# Properties predicted by machine learning

a-HfSiO$_{4}$–crystalline WZrC$_{2}$ interface
functional: ML-DFT (r2SCAN)
remark: a learned potential made the glass
unrelaxed work of separation: 1.3 J/m²

Sr3As2P (P-62m)
functional: ML-r²SCAN+rVV10
estimated band gap: 0.5 eV

Ga$_{0.125}$In$_{0.875}$As/In$_{0.4375}$Ga$_{0.5625}$As$_{0.25}$P$_{0.75}$ heterojunction on a (001) GaAs substrate
functional: ML-HSE06 + SOC
remark: this method failed a lab check
hole barrier from the first layer into the second: 0.6 eV

amorphous 75.8TiO$_{2}$–24.2Y$_{2}$O$_{3}$ (mol%)
functional: an ML model of a learned potential
density: 4.7 g/cm³

TiMg3GeN4 (Cm)
functional: ML-DFT (r2SCAN)
mean lattice thermal conductivity with one isotope of each element at 300 K by the Boltzmann equation in r2SCAN: 17 W/(m K)

In0.125Al0.875As0.5625Sb0.4375/In0.4375Al0.5625As0.5P0.5 on InP(110)
functional: ML-HSE06 + SOC
remark: this method failed a lab check
hole barrier from the first layer into the second: 0.5 eV

Ga$_{0.9375}$In$_{0.0625}$As/Al$_{0.0625}$Ga$_{0.9375}$As$_{0.875}$P$_{0.125}$ heterojunction on a (001) AlAs$_{0.8125}$Sb$_{0.1875}$ substrate
functional: ML-HSE06 + SOC
remark: this method failed a lab check
hole barrier from the first layer into the second: 0.0 eV

1L BiOBr supported on Cu(100)
functional: ML-r²SCAN+rVV10
unrelaxed work of separation: 0.5 J/m²

NaCrSi$_{2}$O$_{6}$ pyroxene, migration of the Na interstitial, ion charge: 1, path: the easiest
functional: ML-HSE06 on a learned potential's paths
migration barrier: 0.7 eV

Ni$_{3}$Pd$_{12}$Zn(102) surface (P4/mmm)
functional: ML-DFT (r2SCAN)
adsorption energy of H by r2SCAN: -0.6 eV

Mg2CdSe3 (Cc), interstitial Au
functional: an ML model of the study of a defect (r²SCAN+rVV10, against HSE06's band edges)
remark: further charges may be stable
defect's formation energy in mid-gap, under the growth that favours it: 1.4 eV

K$_{2}$CdSiS$_{4}$ (C2)
functional: ML-hybrid DFT (HSE06)
estimated band gap: 3.9 eV

C2H8CuN2O4Re (P-1)
functional: ML-r²SCAN+rVV10
hole mass: 14 m_e

perovskite thulium cobaltite
functional: ML-hybrid DFT (HSE06)
electronic permittivity: 5.5

Li3VN4·6H2O (R3)
functional: ML-DFT (r2SCAN)
bulk modulus: 25 GPa

Ca4Ni2Sc3 (C2/m)
functional: ML-DFT (r2SCAN)
plasma frequency: 2.2 eV

amorphous 74.2MgO–25.8Nb$_{2}$O$_{5}$ (mol%)
functional: ML-r²SCAN+rVV10
remark: a learned potential made the glass
density: 4.2 g/cm³

BaNi2P4 (Fddd)
functional: ML-DFT (r2SCAN)
mean linear thermal expansion at 300 K: 11 ppm/K

CdS/Mg$_{0.8125}$Zn$_{0.1875}$Se heterojunction on a (001) InP substrate
functional: ML-HSE06 + SOC
remark: this method failed a lab check
hole barrier from the first layer into the second: 0.1 eV

ZnNiO$_{2}$ (I4$_{1}$/a)
functional: ML-PBEsol+U
static permittivity: 12

Ba$_{2}$La$_{4}$Y$_{8}$N$_{13}$O$_{3}$ (Cm)
functional: ML-hybrid DFT (HSE06)
estimated band gap: 0.6 eV

Ge$_{5}$TiCo$_{6}$ (C2/m)
functional: ML-DFT (r2SCAN)
plasma frequency: 2.8 eV

Nb$_{5}$InSi$_{4}$Rh$_{2}$ (R$\bar{3}$m)
functional: ML-DFT (PBEsol)
shear modulus: 77 GPa

SiSe$_{2}$(110) (Ibam) grown on PbPo(100) (Fm$\bar{3}$m)
functional: ML-r²SCAN+rVV10 with HSE06 band edges
valence offset (film less substrate): -2.0 eV